formula & method & remark & electron barrier from the first layer into the second [eV] \\
\hline
In0.125Al0.875P/AlAs on GaAs(001) & ML-HSE06 with spin–orbit coupling & this method failed a lab check & 0.31 \\
GaSb$_{0.875}$P$_{0.125}$/GaSb heterojunction (substrate: GaSb(001)) & ML-HSE06 with spin–orbit coupling & this method failed a lab check & 0.12 \\